Approximate values from a learned model for materials that may not exist.

Within ML-r2SCAN with HSE06's shift, amorphous Hf59Fe41 oxide (remark: a learned potential made the glass; this method failed a lab check) is found to have an index of refraction at 633 nm of 2.11.

a-Mg0.6Hf0.23Al0.12Ga0.05O1.315 was studied in ML-r2SCAN with HSE06's shift (remark: a learned potential made the glass; this method failed a lab check), where its index of refraction at 633 nm equals 1.82.

Within ML-r2SCAN with HSE06's shift, a-Te0.5Nb0.34Ti0.16O2.17 (remark: a learned potential made the glass; this method failed a lab check) is found to have an index of refraction at 633 nm of 2.21.

Within ML-r2SCAN with HSE06's shift, amorphous In57Mg24W19 oxide (remark: a learned potential made the glass; this method failed a lab check) is found to have an index of refraction at 633 nm of 2.03.

Within ML-r2SCAN with HSE06's shift, amorphous Hf59Mo41 oxide (remark: a learned potential made the glass; this method failed a lab check) is found to have an index of refraction at 633 nm of 2.03.

a-Si0.8B0.17Zr0.03O1.92 was studied in ML-r2SCAN with HSE06's shift (remark: a learned potential made the glass; this method failed a lab check), where its index of refraction at 633 nm equals 1.48.

Within ML-r2SCAN with HSE06's shift, amorphous Sr41Zr21La21Al17 oxide (remark: a learned potential made the glass; this method failed a lab check) is found to have an index of refraction at 633 nm of 1.91.

amorphous Hf52Al26Sc14Y8 oxynitride with 39% N was studied in ML-r2SCAN with HSE06's shift (remark: a learned potential made the glass; this method failed a lab check), where its index of refraction at 633 nm equals 2.26.

a-Al0.65Sr0.24Nb0.11O1.49 was studied in ML-r2SCAN with HSE06's shift (remark: a learned potential made the glass; this method failed a lab check), where its index of refraction at 633 nm equals 1.74.

Within ML-r2SCAN with HSE06's shift, amorphous B71Pb16Fe13 oxide (remark: a learned potential made the glass; this method failed a lab check) is found to have an index of refraction at 633 nm of 1.76.

amorphous lanthanum silicon aluminum oxynitride (Si/(La+Si+Al) = 0.43, Al/(La+Si+Al) = 0.1, N/(N+O) = 0.34) was studied in ML-r2SCAN with HSE06's shift (remark: a learned potential made the glass; this method failed a lab check), where its index of refraction at 633 nm equals 2.01.

a-In0.58Si0.42O1.71 was studied in ML-r2SCAN with HSE06's shift (remark: a learned potential made the glass; this method failed a lab check), where its index of refraction at 633 nm equals 1.82.

Within ML-r2SCAN with HSE06's shift, a-In0.67Sr0.17Zr0.16O1.495 (remark: a learned potential made the glass; this method failed a lab check) is found to have an index of refraction at 633 nm of 2.06.

Within ML-r2SCAN with HSE06's shift, amorphous B65Al18Mg13Sr4 oxide (remark: a learned potential made the glass; this method failed a lab check) is found to have an index of refraction at 633 nm of 1.54.

Within ML-r2SCAN with HSE06's shift, amorphous Si55C45 at 2.417 g/cm³ (remark: a learned potential made the glass; this method failed a lab check) is found to have an index of refraction at 633 nm of 3.1.

Within ML-r2SCAN with HSE06's shift, a-Te0.62Ti0.38O2 (remark: a learned potential made the glass; this method failed a lab check) is found to have an index of refraction at 633 nm of 2.24.

Within ML-r2SCAN with HSE06's shift, a-Si0.75Ge0.18B0.07O1.965 (remark: a learned potential made the glass; this method failed a lab check) is found to have an index of refraction at 633 nm of 1.49.

a-La0.81Zr0.19O1.59 was studied in ML-r2SCAN with HSE06's shift (remark: a learned potential made the glass; this method failed a lab check), where its index of refraction at 633 nm equals 2.09.

amorphous silicon yttrium calcium oxynitride (Y/(Si+Y+Ca) = 0.21, Ca/(Si+Y+Ca) = 0.05, N/(N+O) = 0.42) was studied in ML-r2SCAN with HSE06's shift (remark: a learned potential made the glass; this method failed a lab check), where its index of refraction at 633 nm equals 1.85.

amorphous Hf63Ge37 oxynitride with 14% N was studied in ML-r2SCAN with HSE06's shift (remark: a learned potential made the glass; this method failed a lab check), where its index of refraction at 633 nm equals 2.06.

Within ML-r2SCAN with HSE06's shift, a-Ta0.71Al0.15In0.14O2.21 (remark: a learned potential made the glass; this method failed a lab check) is found to have an index of refraction at 633 nm of 2.03.

Within ML-r2SCAN with HSE06's shift, amorphous zirconium silicon oxynitride (Si/(Zr+Si) = 0.32, N/(N+O) = 0.2) (remark: a learned potential made the glass; this method failed a lab check) is found to have an index of refraction at 633 nm of 2.13.

a-Zr0.66Ge0.34O2 was studied in ML-r2SCAN with HSE06's shift (remark: a learned potential made the glass; this method failed a lab check), where its index of refraction at 633 nm equals 2.04.

amorphous zirconium aluminum oxynitride (Al/(Zr+Al) = 0.03, N/(N+O) = 0.85) was studied in ML-r2SCAN with HSE06's shift (remark: a learned potential made the glass; this method failed a lab check), where its index of refraction at 633 nm equals 2.8.

Within ML-r2SCAN with HSE06's shift, a-Mg0.48Zr0.43Al0.09O1.475 (remark: a learned potential made the glass; this method failed a lab check) is found to have an index of refraction at 633 nm of 1.95.

Within ML-r2SCAN with HSE06's shift, a-Hf0.44Si0.32Al0.24O1.88 (remark: a learned potential made the glass; this method failed a lab check) is found to have an index of refraction at 633 nm of 1.80.

a-Co0.58C0.09N0.13H0.2 (ρ = 1.741 g/cm³) was studied in ML-r2SCAN with HSE06's shift (remark: a learned potential made the glass; this method failed a lab check), where its index of refraction at 633 nm equals 2.28.

Within ML-r2SCAN with HSE06's shift, a-Y0.52Ti0.25Pb0.23O1.51 (remark: a learned potential made the glass; this method failed a lab check) is found to have an index of refraction at 633 nm of 2.18.

a-Sn0.61Mg0.23Zn0.1Hf0.06O1.67 was studied in ML-r2SCAN with HSE06's shift (remark: a learned potential made the glass; this method failed a lab check), where its index of refraction at 633 nm equals 2.00.

amorphous tin scandium oxynitride (Sc/(Sn+Sc) = 0.04, N/(N+O) = 0.29) was studied in ML-r2SCAN with HSE06's shift (remark: a learned potential made the glass; this method failed a lab check), where its index of refraction at 633 nm equals 2.36.

amorphous Zn43Al29Sb19Ga9 oxide was studied in ML-r2SCAN with HSE06's shift (remark: a learned potential made the glass; this method failed a lab check), where its index of refraction at 633 nm equals 1.90.

Within ML-r2SCAN with HSE06's shift, a-Sc0.56Hf0.44O1.72 (remark: a learned potential made the glass; this method failed a lab check) is found to have an index of refraction at 633 nm of 2.10.